Estimated by a model fitted to DFT

Crystal	Method	Remark	Work of separation [J/m²]
cubic LaZn (111) on an orthorhombic YAlO3 (110) substrate	estimated r2SCAN+rVV10	this method failed a lab check: work of separation	1.62
cubic LaB6 (111) on a trigonal Ti2O (0001) substrate	estimated r2SCAN+rVV10	-	4.03
I4/mmm Gd2BiO2(001) on Pm-3m KMgH3(100)	estimated r2SCAN+rVV10	this method failed a lab check: work of separation	0.97
Fm-3m TiC(100) on I4/mcm Ta2Si(211)	estimated r2SCAN+rVV10	-	3.39
tetragonal TaRu (110) on a NaCl-type GdSb (100) substrate	estimated r2SCAN+rVV10	-	2.78
I41/amd GdVO4(110) on Pmc21 AlGaN2(110) [wurtzite (10-10)]	estimated r2SCAN+rVV10	-	1.46
P63/mmc Cr2AlC(10-10) on Pm-3m KZnF3(110)	estimated r2SCAN+rVV10	this method failed a lab check: work of separation	0.49
fcc Cu (111) on a cubic ScPt (110) substrate	estimated r2SCAN+rVV10	-	2.86
orthorhombic PtGe (001) on a cubic LaZn (110) substrate	estimated r2SCAN+rVV10	-	2.51
cubic Ir (111) on a cubic ZrB12 (100) substrate	estimated r2SCAN+rVV10	-	4.88
P-6m2 TaN(10-10) on P-3m1 AgScSe2(10-10)	estimated r2SCAN+rVV10	this method failed a lab check: work of separation	0.35
4H SiC (0001)B on a cubic HfO2 (111) substrate	estimated r2SCAN+rVV10	-	2.13